Predictions of a model fitted to DFT for real and hypothetical materials

When a (10-10) slab of GeSi6C7 [P63] (from the bulk band edges) is calculated with ML-DFT (r2SCAN), the E_vac − E_VBM is 5.86 eV.
When a neutral Ni vacancy in NiCu2 [Fd-3m] (Ni-rich) is calculated with ML-DFT (r2SCAN), the formation energy is 1.12 eV.
When Rb2MoO4 [P42/mnm] is calculated with ML-hybrid DFT (HSE06), the electronic contribution to the dielectric constant is 2.48.
When the interface between CoGa and a-SiO2 is calculated with ML-DFT (r2SCAN) (remark: a learned potential made the glass; this method failed a lab check), the effective gate work function φm,eff is 4.25 eV.
When Ru(0001) bonded to La-terminated La2SiO5(010) is calculated with ML-r²SCAN+rVV10 with HSE06 band edges, the electron barrier height is 2.50 eV.
When an IrTe2/Ge(001) Schottky junction is calculated with ML-r²SCAN with HSE06 band edges (remark: this method failed a lab check), the electron barrier height is 0.64 eV.
We ran ML-DFT (r2SCAN) on Sc3In on Ge(110) and found that its specific interface energy γi is -1.53 J m⁻².
We ran ML-DFT (r2SCAN) on Y3InAg4 [P4/mmm] and found that its ωp is 4.19 eV.
When a (100) slab of CeCo4B4 [C2/c] is calculated with ML-DFT (r2SCAN), the work function Φ is 2.94 eV.
We ran ML-r²SCAN, from the Fermi surface on V2Rh5As [I4/mmm] and found that its directionally averaged Drude plasma energy is 3.60 eV.
When ordered Hf0.875Ti0.125O2 [P1] is calculated with ML-hybrid DFT (HSE06), the predicted band-gap energy is 4.63 eV.
We ran ML-r²SCAN+U, with HSE06's ε∞ on Ba2Nb3Sb3PbO18 [C2/c] and found that its static dielectric constant κ is 29.3.